Machine-learning estimates, not calculations

surrogate HSE06 gives the Al-on-Ga substitution immediately neighbouring Fe occupying one Ga site in beta-Ga2O3 an energy lowering upon pairing, Al_Ga(0) + Fe_Ga(+1) → Al_Ga–Fe_Ga(+1) of 0.03 eV.
estimated HSE06 predicts that Ge in place of one Ga atom beside Ga at a Sb site in zinc-blende GaSb has a binding energy (positive if they attract) (between neutral defects) of 1.31 eV.
ML-estimated HSE06 predicts that sulfur substituting for nitrogen beside rhenium substituting for silicon in β-Si3N4 has a binding energy of the pair in charge state +1 of 0.69 eV.
estimated HSE06 predicts that the C interstitial adjacent to the F-on-Se substitution in zinc-blende ZnSe (space group F-43m) has a binding energy (positive if they attract) (F_Se(+1) + C_i(0) → F_Se–C_i(+1)) of 1.14 eV.
estimated HSE06 predicts that the first-neighbour pair formed by a single Mn interstitial and a single O interstitial in diamond cubic Si (space group Fd-3m) has a binding energy (positive if they attract) (Mn_i(+2) + O_i(0) → Mn_i–O_i(+2)) of 0.62 eV.
ML-predicted HSE06 predicts that the nearest-neighbour pair of the B-on-Si substitution and substitutional F on the C site in 3C-SiC has a binding energy (positive if they attract) (B_Si(-1) + F_C(+2) → B_Si–F_C(+1)) of 2.51 eV.
ML-estimated HSE06 predicts that a nearest-neighbor pair of interstitial carbon and tantalum in place of one indium atom in zinc-blende InP has a binding energy (positive if they attract) (between neutral defects) of 1.34 eV.
ML-predicted HSE06 gives a complex of the Ba-on-Ti substitution and Si occupying one O site at nearest-neighbour separation in anatase TiO2 a charge-conserving binding energy for Ba_Ti(-2) + Si_O(+6) → Ba_Ti–Si_O(+4) of 2.11 eV.
ML-HSE06 gives Al substituting for Zn next to Si in place of one Zn atom in zinc-blende ZnS (space group F-43m) a complex binding energy for total charge +3 of -0.8 eV.
estimated HSE06 gives C on Zn's site next to interstitial H in B4 ZnO a pair binding energy (C_Zn(+2) + H_i(+1) → C_Zn–H_i(+3)) of 0.22 eV.
surrogate HSE06 predicts that the Si_N-Zr_Ga pair in wurtzite GaN (space group P63mc) has a binding energy for all-neutral constituents of 2.2 eV.
ML-predicted HSE06 gives Sn at a site normally held by Hf directly beside the Be-on-Hf substitution in monoclinic HfO2 a binding energy (positive if they attract) (Be_Hf(+1) + Sn_Hf(0) → Be_Hf–Sn_Hf(+1)) of 0.38 eV.
estimated HSE06 predicts that the Ca_In-W_In pair in bixbyite In2O3 has a binding energy of the pair in charge state +2 of 1.35 eV.
ML-HSE06 gives a nearest-neighbor pair of a copper atom at an interstitial site and a vacancy on the aluminum site in rhombohedral LaAlO3 a fixed-charge binding energy (q = -2) of 2.13 eV.
estimated hybrid DFT (HSE06) predicts that interstitial Al next to interstitial vanadium (V, which isn't a vacancy) in zinc-blende AlAs (space group F-43m) has a pairing energy (> 0 is attractive) for Al_i (q = +1) + vanadium_i (q = 0) -> (Al_i-vanadium_i) (q = +1) of 0.86 eV.
ML-predicted HSE06 predicts that Se replacing an As atom next to a Ti atom occupying a Ga site in ZB GaAs has a binding energy (positive if they attract) (between neutral defects) of 0.18 eV.
estimated HSE06 predicts that sodium substituting for molybdenum paired with tungsten substituting for molybdenum in bulk 2H-MoS2 has a binding energy (positive if they attract) (Fermi level at the valence band's top) of 0.09 eV.
ML-HSE06 predicts that the Mg-on-Cd substitution in the first coordination shell of an interstitial Cr atom in zinc-blende CdTe has a binding energy (positive if they attract) (Fermi level at the conduction band's bottom) of 0.12 eV.
ML-predicted HSE06 gives the nearest-neighbour configuration of the F_i defect and P at a site normally held by O in monoclinic ZrO2 (space group P21/c) a binding energy of the neutral pair of 3.04 eV.
ML-predicted HSE06 gives the nearest-neighbour configuration of P on the O sublattice and Ga on the Al sublattice in theta-Al2O3 (space group C2/m) a binding energy (attraction positive) for Ga_Al(0) + P_O(+1) → Ga_Al–P_O(+1) of 0.19 eV.
ML-predicted HSE06 predicts that a single Ge atom replacing Sn paired with a single H interstitial at nearest-neighbour distance in rutile SnO2 has a defect-pair binding energy for Ge_Sn(0) + H_i(+1) → Ge_Sn–H_i(+1) of 0.21 eV.
surrogate HSE06 predicts that a single Cl interstitial as a nearest neighbour of Mn at a site normally held by B in BN (space group F-43m) has a binding energy (positive if they attract) (Mn_B(-1) + Cl_i(+1) → Mn_B–Cl_i(0)) of 2.14 eV.
surrogate HSE06 gives interstitial vanadium next to a N-for-O substitution in tetragonal SnO a binding energy of the complex (> 0 is attractive) for neutral defects of 1.51 eV.
estimated HSE06 gives a complex of Mg on the Ge sublattice and a single P atom replacing O at nearest-neighbour separation in rutile GeO2 a fixed-charge binding energy for Mg_Ge(-2) + P_O(+1) → Mg_Ge–P_O(-1) of 1.03 eV.
ML-HSE06 predicts that the 1NN complex of As at a site normally held by Al with C on the N sublattice in wurtzite AlN has a binding energy with pair and constituents neutral of 3.23 eV.
ML-HSE06 gives P replacing a C atom beside substitutional La on the C sublattice in C (space group Fd-3m) a fixed-charge binding energy for La_C(+1) + P_C(+1) → La_C–P_C(+2) of -0.31 eV.
estimated HSE06 predicts that the nearest-neighbour configuration of an interstitial Li atom and Zn substituting for Si in α-quartz SiO2 (space group P3221) has a binding energy (attraction positive) for Zn_Si(-2) + Li_i(+1) → Zn_Si–Li_i(-1) of 2.82 eV.
surrogate HSE06 predicts that the Ti_Hf-N_i complex in Hf0.5Zr0.5O2 in hafnia's polar orthorhombic form, with Hf and Zr in alternate (001) planes has a binding energy of the neutral pair of 0.36 eV.
ML-HSE06 gives the nearest-neighbour configuration of a single La atom replacing Ti and Mn on the Sr sublattice in tetragonal SrTiO3 a E_B (neutral) of 0.95 eV.
ML-estimated HSE06 gives Se on O's site next to interstitial Cr in rock-salt MgO a binding energy of the complex formed via Se_O(0) + Cr_i(+1) → Se_O–Cr_i(+1) of 0.29 eV.
ML-estimated HSE06 gives a complex of substitutional Au on the Ge sublattice and an In_Ge substitution in SiGe, ordered as zinc blende (the real alloy is random) a binding energy when E_F lies at the valence band's top of 0.48 eV.
ML-predicted HSE06 predicts that Al on In's site next to Cd on Ga's site in In0.5Ga0.5As, with In and Ga in alternate (001) planes (the real alloy is mostly random) has a binding energy of the pair in charge state -1 of 0.03 eV.